Estimates, from a fitted model

compound | ML-estimated lattice constant c [Å]
MnFe2Sn0.84Sb0.16 (No. 194): 5.73
Ge0.87Fe0.13Sb4S7 (No. 164): 15.06
CaAl8.97La0.03Ni (P63/mmc): 8.72
ScAl5 (P6/mmm): 6.78
Si21H21OAs (No. 146): 9.76
Li3Ca0.54Sr0.46MnN3 (No. 148): 10.83
La3Sr(CoP)8 (No. 139): 11.71
RbMg2Au4 (No. 140): 9.22
GdCuAsO (P4/nmm): 8.55
Rb3La2Br9 (R-3c): 13.31
RhSe6F3 (No. 167): 11.63
CaGa3Pd2 (P6/mmm): 4.720
Ba2PTaO6 (No. 87): 9.45
Zn0.95Mg0.05Se (No. 186): 8.85
KYSe2 (R-3m): 23.07
Ti5Al4 (P63/mcm): 5.12
BaTiTeO6 (No. 149): 5.83
Na0.12SrCo1.59Sb2 (No. 139): 13.17
TlNaS2 (No. 122): 10.63
CeIrSi2.99Ge0.01 (No. 107): 10.34
Cu2.1Hg0.05Zn0.98Ge0.42Si0.54Se4 (I-4): 10.56
NiGa2Se4 (P-3m1): 16.32
HoNb4 (I4/m): 6.99
SnS2Cl12 (No. 148): 13.95
In5Co2 (P63/mmc): 5.70
CaInPb (No. 187): 7.36
GdIO (P-62m): 8.81
Eu0.005Y0.995IO (No. 129): 9.78
NdCuSiSn2 (No. 164): 9.91
ordered Mg1.5Cd0.5N3C3S3F (No. 161): 11.00
H3InO5Te2 (No. 122): 9.03
Ag2BeF4 (No. 148): 9.93